A machine-learned model estimated all of the following values to approximate the stated functional; they are not calculations or measurements. Some random noise has been added.

For a system consisting of a pair made of the Co interstitial and substitutional In on the Sc site in cubic scandium sesquioxide, the ML-predicted HSE06 complex binding energy (neutral pair from neutral constituents, > 0 is attractive) is 0.7 eV.
If ML-predicted HSE06 is used for the iron–scandium complex (Fe_W–Sc_i) in 2H-tungsten diselenide (P6_3/mmc), the resulting binding energy of the complex (positive if bound) for neutral defects is 1.8 eV.
When the Te-Bi pair (Te_O–Bi_O) in bromellite (beryllium oxide) is treated with ML-predicted HSE06, the binding energy (positive if they attract) (between neutral defects) is 1.13 eV.
In ML-predicted HSE06, the pairing energy (neutral pair from neutral constituents, energy cost of separating the pair) associated with the complex formed by a titanium interstitial and a gold interstitial in 4H-SiC (P6_3mc) is 2.55 eV.
Note that the ML-predicted HSE06 E_bind for neutral pair from neutral constituents (energy released on pairing) for a defect pair of a zirconium substitutional on beryllium and interstitial silver in wurtzite beryllium oxide (No. 186) is 0.1 eV.
Q: What is the ML-predicted HSE06 binding energy (> 0 is attractive) for neutral pair from neutral constituents for the complex formed by interstitial iron and interstitial scandium in GaAs? A: 1.6 eV.
For a hydrogen–oxygen defect pair (HSb–OSb) in gallium(III) antimonide-I, the ML-predicted HSE06 binding energy for neutral pair from neutral constituents (positive = bound) is 1.1 eV.
The ML-predicted HSE06 binding energy (positive if they attract) (between neutral defects) for Hf_i-F_i in tetragonal strontium titanate (I4/mcm) is 3.7 eV.
In ML-predicted HSE06, the binding energy (positive if they attract) (between neutral defects) associated with a vacancy of La next to Nb on La's site in hexagonal La2O3 (P-3m1) is 4.77 eV.
